cubic Si5C2F12 (#215) by ML-HSE06 hybrid DFT -> estimated band gap 7.77 eV
Ta0.57Bi0.43O2.07 glass by ML-r2SCAN meta-GGA (remark: a learned potential made the glass) -> static dielectric constant 24.7
trigonal Sc3Al2InO9 (#165), O monovacancy (V_O) by ML-HSE06 hybrid DFT (remark: further charges may be stable) -> transition level above valence band (0/-1) 5.40 eV
tetragonal AgHg2GaS4 (#121), H interstitial defect (H_i), under the most favorable growth conditions for the defect by ML-r2SCAN with HSE06 band edges (remark: further charges may be stable) -> formation energy with Fermi level in mid gap 0.61 eV
hexagonal Cs2I3O8(IO3) (#173), (10-10) facet by ML-r2SCAN meta-GGA -> surface energy 0.26 J/m2
monoclinic Sc9Ti3W4N13 (#14) by ML-r2SCAN meta-GGA -> estimated band gap 0.00 eV
amorphous In40Se47Te13 by ML-r2SCAN+rVV10 (remark: a learned potential made the glass) -> density 5.62 g/cm³
cubic SrSe (#225), Sr diffusing interstitially, ion charge: 2, path: the easiest by ML-HSE06 on a learned potential's paths -> migration barrier 0.88 eV
tetragonal AcTi3Cu3SiP2Ru3 (#123) by ML-r2SCAN+rVV10 -> shear modulus 79 GPa
crystalline W3TaC4 deposited on a-Al2O3 by ML-r2SCAN meta-GGA (remark: a learned potential made the glass) -> unrelaxed work of separation 1.25 J/m²
In0.1875Al0.0625Ga0.75As/In0.4375Al0.0625Ga0.5As0.875Sb0.125 on GaSb(001) by ML-HSE06 + spin-orbit coupling (remark: this method failed a lab check) -> hole barrier from the first layer into the second 0.02 eV
Mg2Al4Ga (I4/mmm) by ML-r2SCAN meta-GGA -> plasma frequency 6.00 eV
Hf0.75Al0.12Zr0.1Nb0.03O1.96 glass by ML-r2SCAN+rVV10 (remark: a learned potential made the glass) -> formation energy -3.64 eV/atom
monoclinic As5H11MnIO6 (#9) by ML-r2SCAN+U+rVV10 (remark: without LO-TO splitting) -> top optical phonon 3111 cm-1
cubic RbK3VO3N (#198) by ML-r2SCAN meta-GGA -> energy of formation -1.74 eV/atom
NbSe2/GeS monolayer contact by ML-r2SCAN+rVV10 -> unrelaxed work of separation 0.34 J/m²
La0.69Zr0.2Ti0.11O1.66 glass by ML-r2SCAN meta-GGA (remark: a learned potential made the glass) -> static dielectric constant 25.4
CuMg14NiO16 (P4/mmm) by ML-r2SCAN+U (remark: without LO-TO splitting) -> top optical phonon 623 cm-1
Y0.5Bi0.5InO3/K0.5Ag0.5NbO3 heterostructure on a (001) PbZr0.25Ge0.75O3 substrate by an ML model of a dielectric-dependent hybrid + spin-orbit coupling (remark: this method failed a lab check) -> hole barrier from the first layer into the second 0.50 eV
Ge0.93Si0.07 glass by ML-HSE06 hybrid DFT (remark: a learned potential made the glass) -> estimated gap without tail states 1.61 eV
Si0.67Zr0.24O0.09 glass (density 2.358 g/cm³) by ML-r2SCAN meta-GGA (remark: a learned potential made the glass) -> static dielectric constant 18.7
rhombohedral Ca3AgTaO6 (#167) by ML-r2SCAN meta-GGA (remark: without LO-TO splitting) -> top optical phonon 764 cm-1
Ba0.5Pb0.5HfO3/BaTiO3 heterostructure on a (001) LaScO3 substrate by an ML model of a dielectric-dependent hybrid + spin-orbit coupling (remark: this method failed a lab check) -> hole barrier from the first layer into the second 0.17 eV
(11-23)-oriented rhombohedral LiZn3RuO6 surface (#167), from the bulk band edges by ML-HSE06 hybrid DFT -> ionization energy 6.85 eV